About these data: all values are estimated by a machine-learned model of the named method and are neither calculated nor measured. Some random noise has been added.

Checked the ML-predicted r²SCAN+rVV10 relaxed separation work (lower of the values for leaving the impurity on the film or on the substrate) for Re(0001) deposited over 12.0 atoms/nm² of boron on β-silicon nitride-structured Si<sub>3</sub>N<sub>4</sub>(0001) (remark: this method failed its lab check) and got 3.5 J/m2.
In this work, the binding energy (neutral defects, energy cost of separating the pair) for a nearest-neighbor Sr_Ge–Ru_i pair in zinc-blende Si0.5Ge0.5 (compositionally ordered alloy) at the ML-predicted HSE06 level is 3.1 eV.
Note on Rh(111) bonded to ThO<sub>2</sub>(111) with hydrogen impurities at 5.5e14 cm⁻² in between (remark: this method failed a lab check: a work of adhesion's change between two substrates): work of separation (relaxed separated slabs minus the joined interface, per unit area, with the impurity on its preferred side) with ML-predicted r²SCAN+rVV10 is 1.19 J/m2.
The ML-predicted HSE06 E_bind for neutral pair from neutral constituents (energy released on pairing) for Li on Ca's site next to O on F's site in CaF2 (Fm-3m) is 0.2 eV.
Applied to Ge (germanium) containing an interstitial fluorine atom attached to a cluster of two B substituted next to a vacancy, ML-predicted HSE06 gives the capture energy (drop in energy on adding one neutral interstitial to the neutral cluster) as 3.5 eV.
If you need the film-substrate work of separation (including relaxation, with the impurity remaining on the surface where it is more stable) for Ru(0001) bonded to PbO(001) with oxygen impurities at 3.2e14 cm⁻² in between (remark: this method failed a lab check: a work of adhesion's change between two substrates), ML-predicted r²SCAN+rVV10 gives 1.1 J/m2.
This section concerns a single indium atom replacing Si where CaAl<sub>2</sub> meets Si(001) (remark: an idealized interface), whose dopant segregation energy (best interface site relative to the semiconductor interior, negative if the interface is preferred) in ML-predicted r2SCAN is -1.7 eV.
In this work, the Eb (neutral defects, positive = bound) for P on N's site next to interstitial Sc in beta-Si3N4 (P63/m) at the ML-predicted HSE06 level is 1.2 eV.
System: the Sr-C pair (Sr_Ge–C_i) in zinc-blende Si0.5Ge0.5 (#216, ordered arrangement of the alloy atoms); functional: ML-predicted HSE06; complex binding energy (positive if bound) for neutral pair from neutral constituents: 1.5 eV.
According to ML-predicted HSE06, the complex binding energy (neutral pair from neutral constituents, > 0 is attractive) for the Cd_{Zn}–Mo_{Zn} complex in zinc oxide (ZnO) equals about 1.1 eV.
For reference, the ML-predicted HSE06 E_b (isolated defects minus complex) for neutral pair from neutral constituents for Ca on Mo's site next to interstitial Nb in 2H-MoS2 (P63/mmc) is 2.0 eV.
ML-predicted HSE06 predicts the E$_{bind}$ for neutral pair from neutral constituents (isolated defects minus complex) for the W interstitial neighboring the Nb interstitial in cubic diamond (carbon) to be about 5.0 eV.
The short answer is that the ML-predicted r2SCAN interface segregation energy (lowest-energy interface site minus semiconductor bulk site) for the H_i defect in the interfacial region of TiB/Si(001) (remark: an idealized interface) is -1.1 eV.
If ML-predicted HSE06 is used for a C_Ge-Hfᵢ pair in zinc-blende SiGe (ordered alloy phase), the resulting binding energy (positive if they attract) (between neutral defects) is about 0.55 eV.
The ML-predicted r2SCAN prediction for the work of separation (relaxed, with the impurity staying on whichever surface gives the lower energy) of an overlayer of Bi(0001) on GaN(10-10) with 2.3e14 atoms/cm² of silicon at the buried interface (remark: not checked against measurements) is 0.7 J/m2.
Our ML-predicted r2SCAN estimate of the segregation energy (negative when the best interface site is more stable than a site inside the semiconductor) for the LaRh<sub>3</sub>/Ge(001) heterointerface hosting the phosphorus-on-Ge substitution (remark: an idealized interface) is -1.5 eV.
Next is a single gallium atom replacing Si located at the SiGe(001)/Ni<sub>3</sub>Si boundary (remark: an idealized interface), where ML-predicted r2SCAN puts the segregation energy (negative when the best interface site is more stable than a site inside the semiconductor) at -0.4 eV.
Density functional theory with ML-predicted r2SCAN puts the interfacial segregation energy for antimony on a host lattice site at the interface between Sc<sub>0.9</sub>Al<sub>0.1</sub>O<sub>1.5</sub> and Si(001) (remark: an idealized interface; a learned potential made the glass) at -0.1 eV.
